Li₈ScVO₇ (P1, triclinic) by ML-r²SCAN+U and HSE06 -> summed IR intensity ΣI_IR 10097 km/mol
CsTlPb₂Br₆ (R3, rhombohedral) by ML-r²SCAN+rVV10 and HSE06 -> highest polar LO phonon frequency 154 1/cm
AlGaN (Al content 18.75%)/InGaN (In content 18.75%), (0001) orientation, at the in-plane lattice constant of GaN by ML-HSE06+SOC -> estimated band gap of the second layer 2.44 eV
Li₂PbCaF₈ (C2/m, monoclinic) by ML-r²SCAN shifted to the HSE06 gap -> V_d 48.2
MnSrFe₂O₆ (P4/mmm, tetragonal) by ML-r²SCAN+U -> stiffness matrix element C13 123 GPa
BaNiIn (C2/m, monoclinic) by ML-r²SCAN -> daylight transmission at 10 nm thickness 37.6 %
La₂ScH₉ (R3̄c, rhombohedral), Ga atom occupying a Sc lattice site, optimal growth conditions for forming the defect by ML-r²SCAN with HSE06 band edges (remark: further charges may be stable) -> ΔE_f(q = -1) with the Fermi energy at the VBM 3.74 eV
Mg2HgCdSe4 (I-42m) by ML-r²SCAN+rVV10 -> stiffness matrix element C33 61 GPa
Ca₄YLuO₈ (I4₁/a, tetragonal) by ML-r²SCAN -> conduction-band effective mass parallel to the ab plane 2.88 mₑ
Hf₇Zr₈ReO₃₂ (I4̄2m, tetragonal), (101) face, from the bulk band edges by ML-r²SCAN -> CBM depth below vacuum 3.48 eV
In₂Ga₄Cr (Cmmm, orthorhombic) by ML-r²SCAN -> stiffness matrix element C13 39 GPa
AuInTe₂ (Pbcn, orthorhombic) by ML-r²SCAN and r²SCAN+rVV10 -> ionic contribution to the dielectric constant 2.62